Estimates, from a fitted model

ML-estimated thermal conductivity [W/(m K)]
BaH₄TeO₆: 1.22
CsCrO₂: 2.66
CuCo₀.₃Sn₁.₇S₄: 1.15
Zn₂BaO₃: 2.70
As₂MgSn: 5.6
Ti₀.₀₇Nb₀.₉₃FeSb: 10.6
W₂YKS₈: 1.64
KAgS: 1.07
Bi₁.₄Sb₀.₆Te₁.₃Se₁.₇: 0.78
ZnFe4S7: 4.43
Pb₂Nb₃KO₁₀: 1.37
chalcopyrite CuBTe₂: 9.5
Cl₆Cs₄Sn (R3̄c): 0.324
Bi₂Rb₃I₆Cl₃: 0.236
KSbTe₂ (Fm3̄m): 0.79
BeSiAs2: 63
Sr3Bi2P4O16: 1.61
MnMg₂Sb₂: 2.62
CrSnSe3: 1.64
Cr₂BaS₄: 1.80
Sm3Al5O12: 8.3
EuIn2PdS6: 1.58
BiZnSeO: 1.20
PtSnO₃: 15.0